Q: What does ML-r2SCAN give for the (0001) face of B12Sc2Ta3 [P6/mmm]?
A: The vacuum work function is 4.34 eV.

Q: What does ML-r2SCAN give for the (01-12) face of PtTe6 [R-3]?
A: The vacuum work function is 4.73 eV.

Q: What does ML-r2SCAN give for the (10-11) surface of Sc4Pd3 [R-3m]?
A: The vacuum work function is 3.18 eV.

Q: What does ML-optB86b-vdW give for the (10-11) face of Cu3LiS9Ti3 [P3]?
A: The vacuum work function is 5.78 eV.